Estimates, from a fitted model

# ML-estimated atomic volume [Å³]; ML-estimated formation enthalpy [eV/atom]
HfSnF$_{6}$ [P2/c], 13.9, -3.34
Mg3P2H16O16, 8.5, -1.72
MnHf$_{0.5}$Ti$_{0.5}$O$_{3}$ [P4mm], 11.4, -2.93
Fe$_{1.05}$Co$_{0.01}$Ti$_{0.8832}$Zr$_{0.0768}$H$_{6}$O$_{6}$, 8.2, -1.57
BaH$_{8}$Na$_{4}$O$_{7}$, 10.7, -1.55
Fe1.8Ge2.2N0.86, 12.7, -0.15
TlNb2Se10P, 26, -0.51
K$_{2}$LiY$_{3}$F$_{12}$, 13.8, -4.03
Sr$_{4}$LaB$_{2}$F$_{17}$, 13.8, -3.99
Tb2.91Sm0.09SbN0.94O0.055, 22, -1.38
Ba$_{5}$Nb$_{2}$O$_{16}$Pb$_{3}$, 15.1, -2.52
In$_{0.92}$Tl$_{0.08}$SbTe$_{3}$, 32, -0.24
LaNiO2.94S0.06, 11.4, -2.56
Li$_{3}$B$_{6}$ClO$_{10}$, 10.2, -2.64
RbCu$_{7}$(TeO$_{4}$)(SO$_{4}$)$_{5}$Br, 13.3, -1.30
KCa$_{3}$AlSn$_{2}$F$_{18}$, 14.4, -3.44
ScTa$_{6}$Ge$_{6}$, 16.8, -0.47
Ce$_{12}$SnRhIr$_{8}$, 24, -0.82
Pr$_{3}$AlN$_{0.9062}$B$_{0.0788}$O$_{0.06}$, 25, -0.87
Li$_{3}$AgS$_{2}$ [Ibam], 17.0, -1.18
Sr5Re3NO18, 14.1, -2.34
Cs$_{2}$Cr$_{2}$S$_{7}$, 27, -0.92
Li2CoSnO4, 10.1, -1.93
As$_{2}$CuO$_{7}$Sr, 13.5, -1.82
Au$_{2}$Cs$_{2}$Se$_{4}$Sn, 33, -0.72
Cs$_{3}$Zr$_{6}$ZnBr$_{15}$, 31, -1.68
SrC$_{2}$H$_{9}$Cl$_{2}$O$_{4}$, 11.1, -1.12
AlH$_{3}$CoCl$_{3}$, 16.7, -0.89
Nd2Ti3Ag2O10 [I4/mmm], 12.3, -2.93
Cs$_{6}$Y$_{21}$Se$_{34}$Br, 31, -2.08
YScTeW$_{3}$O$_{11}$, 16.5, -2.57
BaMgMnRuO$_{6}$, 11.8, -2.27